Every entry in this file is a machine-learned estimate of what the listed functional would return, not a calculated or measured result. Some random noise has been added.

For the zirconium interstitial at the interface of Ge(110) with an overlayer of IrSn2 (relaxed from COD 9009019) (remark: an idealized interface), the ML-predicted r²SCAN minimum segregation energy (interface minus semiconductor interior, at the most favourable site) is about -2.9 eV.
Within the ML-predicted r²SCAN approximation, the interfacial segregation energy (energy at the preferred interface site, taking the semiconductor interior as zero) for a single magnesium atom replacing Si at the boundary between SiGe(110) and a film of Pd (remark: an idealized interface) takes the value -2.9 eV.
Applied to the arsenic-on-Si substitution at the Si(001) face beneath a layer of a-Ga0.9Al0.1O1.5 (remark: an idealized interface; a learned potential made the glass), ML-predicted r²SCAN gives the dopant segregation energy (positive if the dopant prefers the semiconductor interior to every interface site) as -0.5 eV.
The ML-predicted r²SCAN functional places the segregation energy (energy change on moving the dopant from inside the semiconductor to its most stable interface site) for the Gd3Si5/Si(110) heterointerface hosting the antimony-on-Si substitution (remark: an idealized interface) at -1.2 eV.
Q: What is the ML-predicted r²SCAN bulk-to-interface transfer energy (dopant energy at the best interface site minus that in the semiconductor) for gallium occupying one Si site at the LuSi (CrB type)/SiGe(001) interface (remark: an idealized interface)? A: -1.31 eV.
When substitutional phosphorus on the Si site at the junction of Ir2Si and Si(110) (remark: an idealized interface) is treated with ML-predicted r²SCAN, the interfacial segregation energy is -0.7 eV.
Within ML-predicted r²SCAN, the energy of segregation (dopant at the optimal interface site minus dopant in the semiconductor) for nitrogen on a host lattice site at the LaGe/Ge(110) interface (remark: an idealized interface) comes to about -3.9 eV.
In ML-predicted r²SCAN, the minimum segregation energy (interface minus semiconductor interior, at the most favourable site) associated with substitutional phosphorus at the ZrVSi (relaxed from COD 9008332)/SiGe(001) interface (remark: an idealized interface) is -1.08 eV.
The ML-predicted r²SCAN number for the bulk-to-interface segregation energy of the ScRh/Si(001) interface with the Be_Si substitutional defect (remark: an idealized interface) is -1.8 eV.
